amorphous BiNbBN (atomic ratio Bi:Nb:B:N = 62:21:6:11, 2.284 g/cc) by ML-r2SCAN+rVV10 (remark: a learned potential made the glass) => formation energy -0.05 eV/atom
beta-K₂Hg₃Ge₂S₈, vacant Ge site (Va(Ge)) by ML-DD-RSH-CAM (remark: further charges may be stable) => transition level above valence band (0/-1) 2.30 eV